# ML estimates for real and hypothetical materials (not simulated directly)

Formula, Theory, Estimated energy gap of the second layer [eV]
interface of ZnTe0.3125S0.6875 with Zn0.9375Mg0.0625S0.3125Se0.6875 (substrate: In0.375Al0.625As(001)), ML-HSE06 + SOC, 2.15
interface of Cd0.625Hg0.375S with Hg0.375Cd0.625S0.875Te0.125 (substrate: MgSe0.875Te0.125(001)), ML-HSE06 + SOC, 1.04
interface of Ge0.875Si0.125 with Ge (substrate: Si0.75Ge0.25(110)), ML-HSE06 + SOC, 0.455
interface of Ga0.375Al0.625As with Zn0.625Hg0.375S (substrate: GaAs(110)), ML-HSE06 + SOC, 1.83
Zn0.25Cd0.75S0.3125Te0.6875/Hg0.5625Zn0.4375Te on InSb(110), ML-HSE06 + SOC, 0.292
interface of Cd0.5Mg0.5S0.9375Se0.0625 with Ga0.125Al0.875As (substrate: GaAs(110)), ML-HSE06 + SOC, 1.97
In0.5Al0.5P/In0.3125Ga0.6875P on AlP0.5625Sb0.4375(001), ML-HSE06 + SOC, 1.61
interface of Cd0.3125Hg0.6875Se with CdTe (substrate: CdTe(001)), ML-HSE06 + SOC, 1.26
interface of AlN with In0.125Al0.3125Ga0.5625N (substrate: Mg0.1875Zn0.8125O(10−10)), ML-HSE06 + SOC, 3.21
interface of GaAs with Ga0.3125Al0.6875As (substrate: GaSb(001)), ML-HSE06 + SOC, 0.87
interface of Ga0.5In0.5P with In0.25Al0.75As0.9375P0.0625 (substrate: GaP(001)), ML-HSE06 + SOC, 1.32
interface of Ga0.5In0.5P with Ge0.53125Si0.46875 (substrate: GaP(001)), ML-HSE06 + SOC, 0.98
interface of Al0.9375In0.0625As with Ga0.25In0.75P (substrate: AlAs0.4375P0.5625(001)), ML-HSE06 + SOC, 1.64
Al0.125Ga0.875As0.5625P0.4375/In0.3125Ga0.6875As on Ge(110), ML-HSE06 + SOC, 0.88
interface of Sn0.0625Ge0.9375 with Ge0.28125Si0.71875 (substrate: Si(001)), ML-HSE06 + SOC, 0.91
In0.3125Al0.6875P/GaP on GaAs(001), ML-HSE06 + SOC, 1.54